These calculated values have been blurred a little, so none is exact

formula & symmetry & system & functional & (+1/0) thermodynamic transition level below the conduction band edge [eV] \\
\hline
alpha-quartz GeO$_{2}$ & No. 152 & Si on the Ge site complexed with Al on the Ge site & approximate HSE06 & 4.86 \\